Machine-learning estimates, not calculations

TiAl(101)/YTaO4(010) (M′-fergusonite type) interface by ML-predicted r2SCAN+rVV10 (remark: this method failed a lab check: a work of adhesion's change between two substrates) -> work of separation 1.43 J/m^2
Hf(0001) (P63/mmc) on a Ge(100) (Fd-3m) substrate by ML-predicted r2SCAN+rVV10 (remark: this method failed a lab check: work of separation) -> work of separation 3.02 J/m^2
Pnma LaYO3(001) on I-42d MgSiAs2(001) by ML-predicted r2SCAN+rVV10 -> work of separation 1.38 J/m^2
MoB2(10-11) (R-3m) on a SrIn2P2(0001) (P63/mmc) substrate by ML-predicted r2SCAN+rVV10 (remark: this method failed a lab check: work of separation) -> work of separation 2.37 J/m^2
Fddd TiGe2(010) on P6/mmm TiB2(0001) by ML-predicted r2SCAN+rVV10 -> work of separation 4.46 J/m^2
I4/mcm Mo5Ge3(101) on Pnma YScO3(110) by ML-predicted r2SCAN+rVV10 (remark: this method failed a lab check: work of separation) -> work of separation 1.75 J/m^2
P4/mmm TiAl(101) on Fm-3m HfO2(110) by ML-predicted r2SCAN+rVV10 (remark: this method failed a lab check: work of separation) -> work of separation 1.95 J/m^2
YB2(11-20) (P6/mmm) on a PrH2(111) (Fm-3m) substrate by ML-predicted r2SCAN+rVV10 -> work of separation 1.6 J/m^2